ML-r2SCAN+U shifted to the HSE06 gap gives FeNiMg14O16 (Pmmm) a real part of the complex refractive index at 589 nm of 1.78.
ML-r2SCAN shifted to the HSE06 gap predicts that RbBS3 (P2_1/c) has a real part of the complex refractive index at 589 nm of 2.08.